Estimates, from a fitted model

Table. ML-estimated characteristic Debye temperature [K].
Ge₂V: 490
W₀.₂Re₀.₈Si₂ (I4/mmm): 590
Ba₂PbReO₆: 270
Ta2V1.83Ge2.17: 390
Co₀.₂₅Ti₀.₇In₀.₃S₂ (P3̄m1): 300
Na₀.₆Fe₀.₉₅Al₀.₀₅O₂: 440
HfV₁.₉₆Ti₀.₀₄Ga₄: 420
HfNb: 160
Lu₂GaSi₂: 310
F₂: 160
Y₂Co₃Cu₁₀W₃: 290
Zr₂TiNi₄As₄: 370
Bi₂LiTe: 140
S₄CoMg₂: 380
Al₂Ga₃Sr: 320
LaSbO₄: 380
Pr₁.₅Dy₀.₅O₃: 360
Li₀.₈₈Ta₃O₀.₂₁N₃.₇₉: 420
La₀.₉₆Ho₀.₀₄NiGa₂: 290
Mo₅P₁.₇₈B₁.₂₂: 490
CoIrSi: 350
Hf1.04Mg0.05Mn1.01P0.9: 400
Zn₀.₉O₀.₁: 300
Sr₃FePtO₆: 380